At the ML-r²SCAN level, melt-quenched amorphous (ZnO)0.8(SiO2)0.12(WO3)0.08 (remark: a learned potential made the glass) shows a DC dielectric constant of 12.1.

According to ML-r2SCAN+rVV10 with HSE06 band edges, a cubic CsH(110)/orthorhombic GeF2(101) heterostructure has a VBO (CsH relative to GeF2) of 1.79 eV.